Output of a DFT surrogate for possibly hypothetical materials (not simulated directly):

Calculations on Sm4Cd2PdPtO12 (P-1) with ML-DFT (r2SCAN) yield a me* of 2.6 mₑ.
Calculations on Rb3Ba2US6 (C2/m) with ML-r²SCAN+rVV10 yield a me* of 8 mₑ.
Calculations on C7K7N3I2 (Pc) with ML-r²SCAN+rVV10 yield a me* of 1.5 mₑ.
With ML-DFT (r2SCAN), we obtain for lithium magnesium borate (P-1) a me* of 0.6 mₑ.
With ML-DFT (r2SCAN), we obtain for RbYVCrF12 (Pmc2_1) a me* of 15 mₑ.
With ML-r²SCAN+rVV10, we obtain for C12H8N2O4Pd (P2_1/c) a me* of 6 mₑ.
Calculations on Cs2Cu2NpTe4 (C2/m) with ML-DFT (r2SCAN) yield a me* of 3 mₑ.
With ML-r²SCAN, without spin-orbit coupling, over all directions, we obtain for KNbO2 (P6_3/mmc) a me* of 1.5 mₑ.
With ML-r²SCAN+rVV10, we obtain for ordered In0.5GaAl0.5O3 (Cm) a me* of 0.3 mₑ.
With ML-hybrid DFT (HSE06), we obtain for Ba3Fe7Cu3SbO19 (C2) a me* of 9 mₑ.
With ML-DFT (r2SCAN), we obtain for CaMg2Sc2O6 (Cmcm) a me* of 1.1 mₑ.
Calculations on Ge9I7N5 (P2_1/m) with ML-r²SCAN+rVV10 yield a me* of 0.5 mₑ.
Calculations on Ca2Y2O5 (I4/mmm) with ML-DFT (r2SCAN) yield a me* of 0.6 mₑ.
With ML-r²SCAN+rVV10, we obtain for CsCuSiS3 (P2_1/c) a me* of 0.9 mₑ.
With ML-r²SCAN+rVV10, we obtain for gallium oxybromide (Pca2_1) a me* of 0.4 mₑ.
Calculations on Rb2CeI4Cl2 (I4/mmm) with ML-r²SCAN+rVV10 yield a me* of 31 mₑ.